Surrogate-model predictions

rock-salt MgO, Hf at a Mg site next to interstitial H by surrogate HSE06 (remark: shallow levels aren't counted) → +3/+1 charge-state transition energy above the VBM 3.43 eV
diamond cubic Si, H_i-Na_i pair by surrogate HSE06 → binding energy (attraction positive) for H_i(+1) + Na_i(+1) → H_i–Na_i(+2) -0.32 eV
zinc-blende GaAs, carbon on the arsenic site next to an extra, interstitial cobalt atom by ML-predicted HSE06 → binding energy (positive if they attract) (between neutral defects) 1.82 eV
wurtzite GaN (space group P63mc), substitutional Si on the Ga site with a single Co interstitial as its nearest neighbour by estimated HSE06 (remark: shallow levels aren't counted) → thermodynamic charge transition level (+3/+2) from the valence band 0.78 eV
HfO2 (space group Pca21), Lu at a Hf site next to N substituting for O by ML-estimated HSE06 → binding energy of the +4 complex 1.09 eV
rutile SnO2 (space group P42/mnm), vacant Sn site adjacent to an interstitial Cr atom by ML-estimated HSE06 → binding energy with pair and constituents neutral 6.72 eV
β-Ga2O3 (space group C2/m), W_Ga-Mn_i pair by surrogate HSE06 → binding energy (positive if they attract) (W_Ga(0) + Mn_i(+1) → W_Ga–Mn_i(+1)) 0.5 eV
bulk 2H-WS2, tungsten vacancy paired with a Co_i interstitial by ML-estimated HSE06 → fixed-charge binding energy for v_W(-1) + Co_i(+1) → v_W–Co_i(0) 1.26 eV
germanium, S at a Ge site paired with interstitial O by estimated HSE06 (remark: shallow levels aren't counted) → E(+2/+1) − E_VBM 0.28 eV
alpha-quartz SiO2 (space group P3221), Hf at a site normally held by Si with Zn at a site normally held by Si as its nearest neighbour by ML-estimated HSE06 → binding energy when E_F lies at the conduction band's bottom 0.03 eV
antiferrodistortive SrTiO3, Zn in place of one Sr atom beside I replacing an O atom by ML-estimated HSE06 (remark: shallow levels aren't counted) → ε(+3/+1) referenced to the valence band edge 0.74 eV
monoclinic ZrO2, complex of Ba substituting for Zr and substitutional W on the Zr sublattice by ML-predicted HSE06 → association energy for Ba_Zr(-2) + W_Zr(0) → Ba_Zr–W_Zr(-2) 0.2 eV
wurtzite AlN (space group P63mc), C on Al's site next to Mn on Al's site by ML-estimated HSE06 (remark: shallow levels aren't counted) → -1/-2 ionization level above the VBM 4.51 eV
alpha-Al2O3 (space group R-3c), Ba on Al's site next to Si on Al's site by ML-estimated HSE06 (remark: shallow levels aren't counted) → transition level for +3/+2 relative to the VBM 0.02 eV
β-Si3N4, Ti on interstitial sites in the +1 charge state by ML-estimated r2SCAN → kinetic barrier to long-range diffusion 0.94 eV
C (space group Fd-3m), mobile interstitial Sc carrying total charge +3, diamond-cubic by ML-r2SCAN → migration barrier 2.38 eV